However they are worded, all statements below give machine-learned estimates of the named method's results, not calculations or measurements. Some random noise has been added.

In this work, the interfacial segregation energy for interstitial Sc in the interfacial region of HfGe2/Si(001) (remark: an idealized interface) at the ML-predicted DFT (r2SCAN) level is about -1.7 eV.
ML-predicted r2SCAN+rVV10 work of separation (relaxed, with the impurity staying on whichever surface gives the lower energy) for Al(111) on VB(101) with Cl at an areal density of 9.6 nm^-2 where the two meet (remark: this method has passed no lab check, and failed one on pairs that react): 0.61 J m-2.
ML-predicted DFT (r2SCAN) puts the film-substrate work of separation (including relaxation, with the impurity remaining on the surface where it is more stable) for ZrC(110) coated with Mo(110), with 1.3e15 atoms/cm² of F at the boundary (remark: not checked against measurements) at 2.0 J m-2.
In the ML-predicted DFT (r2SCAN) description of Sn(100) on HfGeO4(001) with 4.3e14 F atoms per square centimetre where the two meet (remark: not checked against measurements), the impurity-modified work of separation is 0.85 J m-2.
For the complex formed by a Ba substitutional and an Al interstitial in diamond-cubic germanium (Fd-3m), we find the ML-predicted hybrid DFT (HSE06) binding energy (positive if they attract) (between neutral defects) to be 2.7 eV.
ML-predicted hybrid DFT (HSE06) association energy (positive means attraction) for neutral defects for the O_{i}-Li_{i} complex in 2H-Se2W (P6_3/mmc, #194): 0.2 eV.
Evaluating the relaxed work of separation for Pd(001) on RuO2(101) with 2.7 atoms of C per square nanometre where the two meet (remark: not checked against measurements) with ML-predicted DFT (r2SCAN) gives 1.4 J m-2.
